Approximate values: calculated results with some random noise added.

In the approximate DFT (r2SCAN) description of interstitial Ag (Agᵢ) diffusion in corundum alumina (q=+2, unpaired electrons: 1), the migration barrier in all three dimensions is about 1.97 eV.
Approximate DFT (r2SCAN) (0 0 1) in-plane migration barrier for interstitial Cl (Clᵢ) diffusion in tetragonal zirconia (q=-1) (remark: The r2SCAN search in the smaller supercell gave a path whose top lies 0.7 eV above this path's highest saddle in that same cell; With this defect the whole of the smaller supercell can distort from the tetragonal structure, and fall in r2SCAN by 1.8 eV; The lowest form's or the saddle's largest moves, in the smaller cell and then in HSE06, add up to over 0.8 Å, so HSE06's value is less sure): 0.94 eV.
With approximate DFT (r2SCAN), the migration barrier in all three dimensions for S migration by the vacancy mechanism in InP (F-43m, zinc-blende, on P's site, paired with a vacancy of P, charge 0) is about 2.11 eV.
[approximate hybrid DFT (HSE06)] The migration barrier along [0 1 0] for Ni migration by the interstitial mechanism in Ga2O3 (C2/m, β-phase, charge +2, unpaired electrons: 2) is 0.41 eV.
This section concerns interstitial Co (Coᵢ) diffusion in 3C-silicon carbide (q=0, unpaired electrons: 1), whose migration barrier in all three dimensions in approximate hybrid DFT (HSE06) is about 2.13 eV.
The migration barrier in all three dimensions that approximate DFT (r2SCAN) assigns to interstitial La (Laᵢ) diffusion in fluorite-type calcium fluoride (q=+3) is 2.9 eV.
The migration barrier in all three dimensions obtained with approximate DFT (r2SCAN) for diffusion of Rh-site Ga via Rh vacancies in fcc rhodium is 1.5 eV.
For interstitial Pt (Ptᵢ) diffusion in rhombohedral yttrium oxyfluoride (q=0), the (0 0 1) in-plane migration barrier at the approximate hybrid DFT (HSE06) level of theory is 1.65 eV.
In approximate DFT (r2SCAN), the migration barrier in all three dimensions associated with interstitial Mo (Moᵢ) diffusion in bixbyite yttrium oxide (q=+2, unpaired electrons: 2) (remark: If the spin changes on the way, to 4 unpaired electrons, the barrier in r2SCAN could be as low as 2.21 eV; If the spin changes on the way, to 4 unpaired electrons, the barrier in HSE06 could be as low as 2.28 eV) is 2.8 eV.
We consider diffusion of Ga-site Ti via Ga vacancies in zincblende gallium arsenide (q=-2), for which the approximate hybrid DFT (HSE06) migration barrier in all three dimensions is about 1.9 eV.
Here the migration barrier along [0 0 1] for interstitial He (Heᵢ) diffusion in rutile germanium dioxide (q=0) is given by approximate hybrid DFT (HSE06) as about 0.40 eV.
Turning to Hf migration by the interstitial mechanism in BAs (F-43m, zinc-blende, charge 0), the approximate DFT (r2SCAN) migration barrier in all three dimensions amounts to 2.30 eV.
Modelling diffusion of Rh-site Co via Rh vacancies in fcc rhodium with approximate DFT (r2SCAN), one finds that the migration barrier in all three dimensions is 1.34 eV.
The migration barrier in all three dimensions that approximate DFT (r2SCAN) assigns to interstitial Mn (Mnᵢ) diffusion in zincblende boron arsenide (q=+1, unpaired electrons: 4) is 1.77 eV.
If you need the migration barrier in all three dimensions for interstitial Hf (Hfᵢ) diffusion in 3C-silicon carbide (q=+4), approximate DFT (r2SCAN) gives 2.59 eV.
